{"compound": "YGa2/c-BN(110) interface", "method": "ML-r²SCAN with HSE06 band edges", "remark": "this method failed a lab check", "Schottky barrier to the conduction band [eV]": 2.51}
{"compound": "AlGaRu4CrPd", "space_group": "No. 123", "method": "ML-PBEsol", "heat of formation [eV/atom]": -0.22}
{"compound": "amorphous SiO2/HfO2 gate stack with 75% Sc–25% Al oxide dipole layer", "method": "ML-r²SCAN", "remark": "a learned potential made the glass; this method failed a lab check; the HfO2 is largely crystalline", "ΔV_T [V]": -0.073}
{"compound": "NiPdCs2O4", "space_group": "No. 38", "method": "ML-r²SCAN", "estimated VBM–CBM gap [eV]": 0.86}
{"compound": "melt-quenched amorphous Si0.96Al0.04O0.122N1.238", "method": "ML-r²SCAN+rVV10", "remark": "a learned potential made the glass", "volumetric mass density [g/cm3]": 3.02}
{"compound": "NbO/β-Ga2O3(100) interface", "method": "ML-r²SCAN", "interfacial energy per unit area (γ_int) [J m⁻²]": -2.44}
{"compound": "Al34ScCa6", "space_group": "No. 139", "method": "ML-r²SCAN", "bulk resistivity at room temperature [μΩ-cm]": 25.8}
{"compound": "interface of GaAs1−xSbx (x = 0.25) with InxGa1−xP (x = 0.875), (110) orientation, at the in-plane lattice constant of GaAs", "method": "ML-HSE06 + spin-orbit coupling", "remark": "this method failed a lab check", "valence band offset of GaAs0.75Sb0.25 with respect to In0.875Ga0.125P [eV]": 0.67}